ML-r²SCAN gives the neutral Hf vacancy in ordered Hf0.5Zr2.5P2 in #2 (Hf-rich chemical potentials) a Δμ_tot of 0.0 Bohr magnetons. ML-r2SCAN+rVV10 predicts that Al0.58La0.26B0.1Zr0.06Ox glass (remark: a learned potential made the glass) has an average nearest-neighbor bond length of 2.06 angstrom. ML-r²SCAN gives LaFeRuSi2 in #119 a maximum sphere-projected spin moment of 2.3 Bohr magnetons. ML-r2SCAN shifted to the HSE06 gap with spin–orbit coupling gives CsRbSn2Bi2 in #156 a theoretical maximum power conversion efficiency of a 0.5 μm thick solar cell from direct absorption of 1 %.